Machine-learning estimates, not calculations

Compound & Theory & Remark & Work of separation W$_{sep}$ [J/m^2] \\
\hline
I4/mcm TiSb2(112) on P63/mmc Ta4AlC3(0001) & estimated r2SCAN+rVV10 & - & 3.4 \\
film of Mg$_{3}$Nb$_{6}$O$_{11}$(10$\bar{1}$0) [P$\bar{3}$m1] on zinc chloride (100) [Pna2$_{1}$] & estimated r2SCAN+rVV10 & - & 1.4 \\
I4/mcm Hf2Si(211) on P63/mmc CaIn2P2(0001) & estimated r2SCAN+rVV10 & this method failed a lab check: work of separation & 2.3 \\
film of thorium mononitride (100) [Fm$\bar{3}$m] on lithium fluoride (100) [Fm$\bar{3}$m] & estimated r2SCAN+rVV10 & this method failed a lab check: work of separation & 0.7 \\
Fd-3m HfW2(110) on R-3 MgTiO3(01-12) & estimated r2SCAN+rVV10 & this method failed a lab check: work of separation & 2.3 \\
Pm-3m PrHg(100) on Fd-3m LaRh2(100) & estimated r2SCAN+rVV10 & - & 3.4 \\
chromium(110)/O-terminated PtCoO$_{2}$(0001) (delafossite type) & estimated r2SCAN+rVV10 & this method has passed no lab check, and failed one on pairs that react & 4.6 \\
film of LaCuO$_{3}$(11$\bar{2}$0) [R$\bar{3}$c] on lithium tantalate (11$\bar{2}$0) [R3c] & estimated r2SCAN+rVV10 & this method failed a lab check: work of separation & 2.3 \\
P4/mcc TaTe4(100) on C2/m TaAs2(20-1) & estimated r2SCAN+rVV10 & - & 0.6 \\
film of dimolybdenum nitride (001) [I4$_{1}$/amd] on nickel monosilicide (111) [Pnma] & estimated r2SCAN+rVV10 & - & 3.3 \\
film of calcium metaantimonate (10$\bar{1}$1) [P$\bar{3}$1m] on strontium molybdate (101) [I4$_{1}$/a] & estimated r2SCAN+rVV10 & - & 1.3 \\
Cmcm Y3Ge4(001) on Pm-3m ZrRh3(110) & estimated r2SCAN+rVV10 & - & 4.2 \\
P63/mmc MnSb(10-10) on Fm-3m CaSe(100) & estimated r2SCAN+rVV10 & this method failed a lab check: work of separation & 0.4 \\
cobalt aluminide (110)/Ti-terminated titanium tin carbide (0001) (211 MAX type) & estimated r2SCAN+rVV10 & this method has passed no lab check, and failed one on pairs that react & 4.7 \\
film of potassium fluoride (100) [Fm$\bar{3}$m] on copper gallium sulfide (101) [I$\bar{4}$2d] & estimated r2SCAN+rVV10 & - & 0.3 \\
film of digallium pentatelluride (121) [I4/m] on Ba$_{2}$PdF$_{6}$(100) [Cmce] & estimated r2SCAN+rVV10 & - & 0.4 \\
CuZn(110)/molybdenum dioxide (100) (tugarinovite type) & estimated r2SCAN+rVV10 & this method has passed no lab check, and failed one on pairs that react & 1.4 \\
Pm-3m NbIr3(111) on Fm-3m CeO2(110) & estimated r2SCAN+rVV10 & this method failed a lab check: work of separation & 1.8 \\
Ag(001) on YPO4(100) (zircon structure) & estimated r2SCAN+rVV10 & this method failed a lab check: a work of adhesion's change between two substrates & 0.7 \\
film of scandium digermanide (010) [Cmcm] on molybdenum disulfide (0001) [R3m] & estimated r2SCAN+rVV10 & this method failed a lab check: work of separation & 1.2 \\
film of titanium digermanide (010) [Fddd] on phosphorus(010) [Cmce] & estimated r2SCAN+rVV10 & this method failed a lab check: work of separation & 0.6 \\
film of zirconia(001) [P4$_{2}$/nmc] on Y$_{3}$GaO$_{6}$(110) [Cmc2$_{1}$] & estimated r2SCAN+rVV10 & - & 1.5 \\
film of zirconium(0001) [P6$_{3}$/mmc] on silver cobalt oxide (10$\bar{1}$0) [P6$_{3}$/mmc] & estimated r2SCAN+rVV10 & this method failed a lab check: work of separation & 4.1 \\
R-3c Ni3C(01-12) on I4/mmm Pt2Si(101) & estimated r2SCAN+rVV10 & - & 3.6 \\
film of niobium phosphide (103) [I4$_{1}$md] on Pd$_{4}$Se(100) [P$\bar{4}$2$_{1}$c] & estimated r2SCAN+rVV10 & - & 3.3 \\
film of FeCo(110) [Pm$\bar{3}$m] on PtSn(10$\bar{1}$1) [P6$_{3}$/mmc] & estimated r2SCAN+rVV10 & - & 3.2 \\
film of NaInSe$_{2}$(10$\bar{1}$4) [R$\bar{3}$m] on lithium chloride (100) [Fm$\bar{3}$m] & estimated r2SCAN+rVV10 & - & 0.3 \\
film of Sr$_{3}$Ti$_{2}$O$_{7}$(001) [I4/mmm] on silicon(110) [Fd$\bar{3}$m] & estimated r2SCAN+rVV10 & - & 1.3 \\
film of rhodium monotelluride (10$\bar{1}$0) [P6$_{3}$/mmc] on zinc tin phosphide (110) [I$\bar{4}$2d] & estimated r2SCAN+rVV10 & this method failed a lab check: work of separation & 1.3 \\
film of scandium diboride (0001) [P6/mmm] on calcium molybdate (101) [I4$_{1}$/a] & estimated r2SCAN+rVV10 & this method failed a lab check: work of separation & 2.8 \\
film of Ta$_{2}$Te$_{3}$(20$\bar{1}$) [C2/m] on iron palladium (101) [P4/mmm] & estimated r2SCAN+rVV10 & - & 1.2 \\
Pnma SrCaGe(001) on I4/mmm Ba2SnO4(001) & estimated r2SCAN+rVV10 & - & 0.8 \\